Values estimated by a neural network for materials that may not exist.

Calculations on Ba on Cs's site in CsPbSb (P63mc) with ML-r2SCAN with HSE06 band edges (remark: further charges may be stable) yield a (+/0) defect level above the top of the valence band of 0.63 eV.
Calculations on K_C in K2CN4O5 (P2_1/c) with ML-DFT-HSE06 (remark: further charges may be stable) yield a (+/0) defect level above the top of the valence band of 1.63 eV.
Calculations on interstitial H in CdSbP (C2) with ML-r2SCAN+rVV10 with HSE06 band edges (remark: further charges may be stable) yield a (+/0) defect level above the top of the valence band of 0.69 eV.
With ML-r2SCAN+rVV10 with HSE06 band edges, we obtain for Tb_Zn in Zn2TeSe (P3m1) (remark: further charges may be stable; 4f levels left out) a (+/0) defect level above the top of the valence band of 1.41 eV.